Approximate values from a learned model (not first-principles results):

Hf6SiGe3O20 (P3m1)
functional: ML-r2SCAN0
static ε$_r$: 15